Estimated by a model fitted to DFT

Q: What does estimated HSE06 give for an interstitial Fe atom directly beside an extra C atom between lattice sites in diamond cubic Si [Fd-3m]?
A: The binding energy (positive if they attract) (C_i(-1) + Fe_i(0) → C_i–Fe_i(-1)) is 1.47 eV.

Q: What does estimated HSE06 give for the Ga_C-O_C pair in 3C-SiC [F-43m]?
A: The pair binding energy for a Fermi level at the valence band's top is -0.13 eV.

Task: estimate the surrogate HSE06 result for the Li_i-Li_i pair in monoclinic HfO2.
Answer: fixed-charge binding energy (q = +2) -0.1 eV

Q: What does surrogate HSE06 give for an extra O atom between lattice sites directly beside substitutional Ta on the Al site in α-Al2O3?
A: The binding energy (positive if they attract) (Fermi level at the valence band's top) is -0.84 eV.